To the reader: each result here is what a machine-learned model estimates the named functional would give, not a calculation or measurement. Some random noise has been added.

For H at an interstitial site as a nearest neighbour of an extra F atom between lattice sites in GaAs, the binding energy (energy released when two neutral defects form a neutral pair) expected from ML-HSE06 is about 1.68 eV.
The neutral-pair binding energy for a defect pair in SnO2 (P42/mnm) with substitutional Y on the Sn site next to a single Nb interstitial, according to ML-HSE06, is 3.26 eV.
Note that the ML-HSE06 pair stabilization energy (energy saved by combining two neutral defects into a neutral complex) for a vacant Zr site directly beside Cr on the Zr sublattice in ZrO2 (P21/c) is 2.5 eV.
The value we adopt for the ML-HSE06 pair dissociation energy (energy needed to split the neutral pair into isolated neutral defects) of the Au interstitial and the Sc-on-Si substitution side by side in orthorhombic Si2N2O is 1.92 eV.
For a system consisting of bulk 2H-WSe2 with the N_i defect sitting right next to the Pd interstitial, the ML-HSE06 binding energy (energy released when two neutral defects form a neutral pair) is 1.1 eV.
What does ML-HSE06 give for the pair binding energy (energy of the isolated neutral defects minus that of the neutral pair) of the nearest-neighbour pair of Ge at a site normally held by Ga and substitutional Pt on the Ga site in GaP? about 0.4 eV.
Result for the Cu_i defect immediately neighbouring the Ni-on-Hf substitution in polar orthorhombic HfO2 (remark: all defects neutral), ML-HSE06 level, pair binding energy: 6.3 eV.
In this work, the neutral-pair binding energy (positive when the pair is more stable than its separate neutral parts) for vanadium at an interstitial site as a nearest neighbour of Hf occupying one Ti site in SrTiO3 at the ML-HSE06 level is 0.73 eV.
In the case of a defect pair in CaF2 with H substituting for F next to a vacancy left by a missing Ca atom, the pair binding energy (neutral charge states, negative if unbound) from ML-HSE06 is 3.6 eV.
Entry for substitutional Y on the Zn site in the first coordination shell of one Cl atom in place of a host S atom in zinc-blende ZnS (remark: all defects neutral): ML-HSE06 defect-defect binding energy = about 0.2 eV.
Q: What is the ML-HSE06 neutral-pair binding energy (positive when the pair is more stable than its separate neutral parts) for an interstitial Hf atom and the Ca_W substitutional defect in adjacent positions in the WSe2 (P63/mmc) lattice? A: 2.15 eV.
The entry for the nearest-neighbour configuration of Ag at an interstitial site and substitutional Mg on the Ti site in SrTiO3 (I4/mcm) records the ML-HSE06 neutral binding energy (referenced to the two isolated neutral defects, positive if pairing is favoured) as 3.67 eV.
Turning to the Ag interstitial immediately neighbouring one Mo atom in place of a host Si atom in 4H-SiC, the ML-HSE06 binding energy (neutral pair relative to its separate neutral parts, positive if bound) amounts to about 2.89 eV.
The pairwise binding energy that ML-HSE06 assigns to interstitial Fe as a nearest neighbour of a single N interstitial in LaAlO3 (R-3c) (remark: all defects neutral) is 4.0 eV.
Next is a complex of substitutional Y on the W site and an adsorbed F atom at nearest-neighbour separation in monolayer WS2, where ML-HSE06 puts the neutral-pair binding energy at about 0.98 eV.
